Machine-learning estimates for known or invented materials (not simulated directly)

ML-r2SCAN+rVV10 with HSE06 band edges run on trigonal Sc₂C(0001) deposited on trigonal CaI₂(0001) (remark: this method failed a lab check) finished: electron barrier height = 0.66 eV
ML-r2SCAN+rVV10 run on Nb₂AgS₄ in bilayer form (remark: this method failed a lab check) finished: separation energy per unit area = 0.406 J/m^2
ML-HSE06 on a learned potential's paths run on K2LiAs (Cmcm), K migration by the interstitial mechanism, charge: 1, path: the easiest finished: migration barrier = 0.08 eV
ML-HSE run on LaSc₂Se₄ (P1̄) finished: predicted bandgap = 0.00 eV
ML-r²SCAN run on La₂AlCdReH₁₂ (F4̄3m) finished: conduction-band effective mass = 1.19 m₀
an ML model of the study of a defect (r2SCAN, against HSE06's band edges) run on BeP2O6 (P1), interstitial H (remark: further charges may be stable) finished: mid-gap defect formation energy in the most favourable chemical-potential limit = 1.71 eV
ML-HSE run on tantalum(V) oxide (Cm), Al_Ta (remark: further charges may be stable) finished: (0/-1) level relative to the valence band maximum = 1.05 eV
ML-r²SCAN run on La₃PtGe₂ (Pnma), Va_La⁰, La-rich finished: E_f = 2.90 eV
ML-r²SCAN run on amorphous SiO2/HfO2 with an oxide layer of 75% Nb and 25% Sc (remark: a learned potential made the glass; this method failed a lab check; the HfO2 is largely crystalline) finished: ΔVT = -0.144 V
ML-HSE run on ScNbO₃ (Pnma) finished: predicted bandgap = 1.64 eV
ML-r2SCAN and r2SCAN+rVV10 run on Sn14Ge2Te7Se8S (C2/m) finished: total (electronic + ionic) dielectric constant = 174
ML-r2SCAN+rVV10 run on amorphous La35Si34Zr31 oxynitride with 43% N (remark: a learned potential made the glass) finished: formation energy E_f = -2.62 eV atom⁻¹
ML-r²SCAN run on BaMgCu₂ (R3̄m), Va_Mg⁰, Mg-rich finished: E_f = 1.25 eV
ML-r²SCAN run on Co₄₃Ni₃₂Zr₁₅Al₁₀ glass (remark: a learned potential made the glass) finished: ρ = 7.91 g/cm³
ML-r²SCAN run on Co₂₃Fe₄₅B₁₈In₁₄ glass (remark: a learned potential made the glass) finished: formation energy E_f = 0.11 eV atom⁻¹
ML-r2SCAN with HSE06 band edges run on AlSb(001)–NbIr interface (remark: this method failed a lab check) finished: electron barrier height = 0.98 eV
ML-r²SCAN run on Fe₇Co₅Si₈Ge (P3̄m1), (011̄5)-oriented surface finished: surface energy per unit area = 1.81 J/m^2
ML-r2SCAN+rVV10 with HSE06 band edges run on tetragonal SrO₂(001) on top of tetragonal Cu₂CdSnS₄(001) finished: valence band offset of SrO₂ with respect to Cu₂CdSnS₄ = -1.18 eV
ML-r²SCAN run on Mn₃Bi/SiO₂ (remark: a learned potential made the glass) finished: unrelaxed work of separation = 0.04 J/m^2
an ML model of the study of adsorption in HSE06+D4 (starting from r2SCAN's structures) run on Fe₈Co₂Ge (P1̄), (12̄0)-oriented surface finished: hydrogen adsorption energy E_ads at the HSE06-D4 level = -0.92 eV
ML-r2SCAN with HSE06 band edges run on InAs(110)–YGe interface (remark: this method failed a lab check) finished: electron barrier height = -0.56 eV
ML-r²SCAN run on HfVCu2Ge4 (P4mm) finished: plasma energy = 2.73 eV
ML-GGA-PBEsol run on Nb₃MoC₃ (Cmcm), (111)-oriented surface finished: surface energy per unit area = 2.49 J/m^2
an ML model of a dielectric-dependent hybrid with spin–orbit coupling run on interface of SrZrO₃ with LaScₓIn₁₋ₓO₃ (x = 0.75) grown on SrSnO₃(001) (remark: this method failed a lab check) finished: conduction band offset of LaSc₀.₇₅In₀.₂₅O₃ with respect to SrZrO₃ = 1.04 eV